* SrIn₂SnBr₆ (space group R3): ML-r2SCAN+rVV10 electron effective mass m* 1.03 mₑ
* C₅H₅O₄Cl (space group C2): ML-r2SCAN+rVV10 electron effective mass m* 5.2 mₑ